Sc3RuC4 on H-terminated diamond(001); ML-r2SCAN; interfacial energy: 1.68 J m-2
SiSe homobilayer (parent space group 194); ML-r²SCAN+rVV10 (remark: this method failed a lab check); reversible work of separation per unit interface area: 0.292 J m-2
bixbyite lutetium sesquioxide, fluorine replacing oxygen (F_O); ML-DD-RSH-CAM (remark: further charges may be stable); acceptor ionization energy (-/0): 6.71 eV
ZnBeSi2N4 (Pc), (010) surface; ML-r2SCAN; IP: 5.78 eV
In5B2 (C2/c); ML-r²SCAN, from the Fermi surface; direction-averaged plasma frequency: 5.14 eV
amorphous P57Hf35Ta8 oxide; ML-r2SCAN (remark: a learned potential made the glass); DC dielectric constant: 8.0
rhombohedral Ag₃Sc₃HfSe₈ (R3̄m); ML-r2SCAN; hole effective mass m_h*: 0.41 mₑ
KNbO₃/BiScO₃ heterojunction, coherently strained to (001)-oriented K₀.₅Ag₀.₅TaO₃; an ML model of a dielectric-dependent hybrid + spin-orbit coupling (remark: this method failed a lab check); CBO (BiScO₃ − KNbO₃): 1.38 eV
Ru (101̄1) contact to 1L phosphorene; ML-r²SCAN+rVV10 with HSE06 band edges (remark: this method failed a lab check); n-type SBH: 0.55 eV
AlₓGa₁₋ₓSb (x = 0.375)/InAs₁₋ₓPₓ (x = 0.875) heterojunction, coherently strained to (001)-oriented AlSb; ML-HSE06 + spin-orbit coupling (remark: this method failed a lab check); VBO (Al₀.₃₇₅Ga₀.₆₂₅Sb − InAs₀.₁₂₅P₀.₈₇₅): 0.55 eV
ZnIn₂Se₄ (001)/TeO₃ (011̄2) junction; ML-r²SCAN+rVV10 (remark: this method failed a lab check); work of separation (WoS): 1.70 J m-2
orthorhombic RbHf₄ScSe₄N (Cmmm); ML-r2SCAN; B_0: 78 GPa
bcc elemental lithium, Ag in dilute solid solution; ML-r2SCAN; ΔH_sol (elemental solute reference): -0.27 eV
glassy 84.9La₂O₃–11.3MgO–3.8Al₂O₃ (mol%); ML-r²SCAN+rVV10 (remark: a learned potential made the glass); gravimetric density: 6.03 g cm⁻³
orthorhombic HfMnSi₂ (Pbam), Mn/Si site exchange, charge: 0; ML-r2SCAN; formation energy of a close antisite pair: 2.13 eV
Cd3Sb4PbF20 (P4332); ML-r2SCAN; hole effective mass m_h*: 8.6 mₑ